Rough figures, taken from calculations and perturbed at random

Task: estimate the approximate r2SCAN result for N migration by the interstitial mechanism in SiC (P63mc) (4H, charge 0, unpaired electrons: 1).
Answer: migration barrier (within the (0 0 1) plane) 2.52 eV

Task: estimate the approximate HSE06 result for the H<sub>i</sub>-Sb<sub>Ge</sub> associate in rutile GeO<sub>2</sub> (P4<sub>2</sub>/mnm).
Answer: binding energy (positive if they attract) (Fermi level at the valence band's top) -0.29 eV

Task: estimate the approximate HSE06 result for the V<sub>Ti</sub>-Nb<sub>Ti</sub> associate in anatase (TiO<sub>2</sub>) (remark: the host may rearrange around Nb_Ti–v_Ti(+1)).
Answer: transition level below conduction band (+1/-3) 2.18 eV

Task: estimate the approximate HSE06 result for W on Hf's site next to Zr on Hf's site in monoclinic HfO2 (P21/c).
Answer: binding energy (positive if they attract) (W_Hf(0) + Zr_Hf(0) → W_Hf–Zr_Hf(0)) -0.04 eV

Task: estimate the approximate r2SCAN result for Ta migration by the vacancy mechanism in ZrN (Fm-3m) (rock-salt, on Zr's site, paired with a vacancy of Zr).
Answer: migration barrier (in all three dimensions) 4.59 eV

Q: What does approximate HSE06 give for the P<sub>In</sub>-Mg<sub>In</sub> associate in InP?
A: The transition level above valence band (+1/0) is 1.65 eV.

Task: estimate the approximate HSE06 result for As on N's site next to interstitial N in wurtzite GaN (P63mc) (remark: As_N–N_i(+3) has rearranged away from the named sites).
Answer: binding energy (positive if they attract) (As_N(+1) + N_i(+2) → As_N–N_i(+3)) 1.71 eV

Q: What does approximate HSE06 give for Mg on Si's site next to Mg on Si's site in α-quartz SiO2 (P3221) (remark: Mg_Si–Mg_Si can rearrange into a lower defect)?
A: The binding energy (positive if they attract) (Mg_Si(-1) + Mg_Si(-1) → Mg_Si–Mg_Si(-2)) is 1.64 eV.

Task: estimate the approximate r2SCAN result for N migration by the interstitial mechanism in La2O3 (P-3m1) (hexagonal, charge +3).
Answer: migration barrier (within the (0 0 1) plane) 0.47 eV

Task: estimate the approximate HSE06 result for the O<sub>i</sub>-H<sub>i</sub> associate in Si.
Answer: binding energy (positive if they attract) (H_i(-1) + O_i(0) → H_i–O_i(-1)) 0.57 eV

Q: What does approximate HSE06 give for the P<sub>Se</sub>-Nb<sub>W</sub> associate in 2H-WSe<sub>2</sub> (P6<sub>3</sub>/mmc)?
A: The binding energy (positive if they attract) (Nb_W(-1) + P_Se(0) + h⁺ → Nb_W–P_Se(0)) is -0.17 eV.

Task: estimate the approximate r2SCAN result for diffusion of Al-site vanadium via Al vacancies in Al.
Answer: migration barrier (in all three dimensions) 1.86 eV

Q: What does approximate HSE06 give for Ta<sub>i</sub> migration in ZnTe (2+ charge state, unpaired electrons: 3) (remark: The search reached its limit of time before it had tried every likely hop, so a lower path is likelier than usual; If the spin changes on the way, to 1 unpaired electrons, the barrier in r2SCAN could be as low as 1.74 eV)?
A: The migration barrier (in all three dimensions) is 2.66 eV.

Q: What does approximate r2SCAN give for K<sub>i</sub> migration in SnO (P4/nmm) (tetragonal, 1+ charge state)?
A: The migration barrier (within the (0 0 1) plane) is 0.6 eV.

Q: What does approximate r2SCAN give for Mg<sub>i</sub> migration in Al<sub>2</sub>O<sub>3</sub> (C2/m) (θ-phase, 2+ charge state)?
A: The migration barrier (along [0 1 0]) is 0.19 eV.

Q: What does approximate HSE06 give for a vacancy of Si next to interstitial O in beta-Si3N4 (P63/m) (remark: v_Si–O_i can rearrange into a lower defect; v_Si can rearrange into a lower defect)?
A: The binding energy (positive if they attract) (v_Si(-2) + O_i(-1) → v_Si–O_i(-3)) is 0.88 eV.